compound & space group & functional & remark & top zone-centre optical mode [cm⁻¹] \\
\hline
ZnAl2SnAs4 & I-42m & ML-DFT-r2SCAN & without LO-TO splitting & 356 \\
Sr3ZnTiWO9 & P3m1 & ML-r2SCANh & without LO-TO splitting & 870 \\
CaMgIn2 & Pnma & ML-DFT-r2SCAN & without LO-TO splitting & 241 \\
Li15Pd9Ti8Sn4O36 & P-1 & ML-r2SCAN+U & without LO-TO splitting & 753 \\